{"formula": "NaCr2ThO8", "sg": "I-4m2", "xc": "ML-r²SCAN+U", "bulk elastic modulus [GPa]": 88}
{"formula": "SrMg2Te3", "sg": "Pnma", "case": "neutral Te vacancy, Te-rich", "xc": "ML-r²SCAN+rVV10", "formation energy E_f [eV]": 3.45}
{"formula": "Co in Mo at 550 K", "xc": "ML-r²SCAN", "grain-boundary segregation free energy ΔG_seg [eV]": -1.06}
{"formula": "a-S0.62Si0.21Se0.17", "xc": "ML-HSE06", "remark": "a learned potential made the glass", "estimated energy gap excluding band tails [eV]": 3.26}